Surrogate-model predictions

With ML-estimated r2SCAN meta-GGA, we obtain for interstitial Mg diffusion in 4H-silicon carbide (charge state +2) a migration barrier of 2.46 eV.